Values estimated by a neural network (not simulated directly)

formula; symmetry; case; theory; remark; result
Na1 Rb1 Se1(011) slab; Pnma; -; ML-r2SCAN+rVV10; -; E_surf 0.4 J m⁻²
F-43m GaAs(110) on P3121 Te(10-10); -; -; ML-r2SCAN+rVV10 with HSE06 band edges; -; valence-band offset (GaAs minus Te) -0.3 eV
Be2 N2 Sr1; Ima2; -; ML-r2SCAN; without LO-TO splitting; maximum zone-center phonon frequency (no LO-TO splitting) 958 cm-1
TaC on GaN(000-1); -; -; ML-r2SCAN with HSE06 band edges; this method failed a lab check; n-SBH 0.8 eV
amorphous GaSiS (atomic ratio Ga:Si:S = 21:30:49); -; -; ML-r2SCAN+rVV10; a learned potential made the glass; tensile modulus 42 GPa
K(110)–spinel-type MgGa2O4(001) interface; -; -; ML-r2SCAN+rVV10; this method failed a lab check; W_sep 0.5 J m⁻²
C2 Ge2 Mo2 Sc1; P63/mmc; -; ML-r2SCAN; -; compression modulus 182 GPa
amorphous Ta53Ni28La19 oxide; -; -; ML-r2SCAN+rVV10; a learned potential made the glass; mass per unit volume 7.3 g/cm3
Hf2 Sn1(210) slab; Pnma; -; ML-r2SCAN; -; vacuum work function 4.2 eV
Sc3Si5/GaN(10-10) metal-semiconductor junction; -; -; ML-r2SCAN with HSE06 band edges; this method failed a lab check; n-SBH 0.6 eV
La0.5Bi0.5ScO3/La0.5Y0.5ScO3 interface, strained to NdScO3 (001); -; -; an ML model of a dielectric-dependent hybrid + SOC; this method failed a lab check; valence-band offset (La0.5Bi0.5ScO3 minus La0.5Y0.5ScO3) 0.8 eV
BeSiAs2; I-42d; Li on Be's site; ML-DD-RSH-CAM; further charges may be stable; (0/-1) level relative to the valence band maximum 0.0 eV
YGa2/H-terminated diamond(100) metal-semiconductor junction; -; -; ML-r2SCAN with HSE06 band edges; this method failed a lab check; n-SBH 4.1 eV
amorphous La70Hf30 oxynitride with 37% N; -; -; ML-r2SCAN; a learned potential made the glass; dielectric constant κ (static) 26
W3As4; I4/mmm; -; ML-r2SCAN; -; modulus of rigidity 85 GPa
Mg2W2Be3; R-3m; -; ML-LDA; -; modulus of rigidity 59 GPa